Machine-learning estimates, not calculations

We ran ML-predicted HSE06 on the Ca_Si-Sn_Si complex in silicon and found that its binding energy (positive if they attract) (between neutral defects) is 0.42 eV.
When Ru_i with charge 0 in rhombohedral LiTaO3 is calculated with estimated r2SCAN, the migration barrier is 1.39 eV.
When Si on interstitial sites in charge state +2 in θ-Al2O3 is calculated with surrogate HSE06, the migration energy is 0.95 eV.
We ran surrogate HSE06 on Fe on Zr's site next to In on Zr's site in monoclinic ZrO2 (P21/c) and found that its pair binding energy (Fe_Zr(-2) + In_Zr(-1) → Fe_Zr–In_Zr(-3)) is -0.28 eV.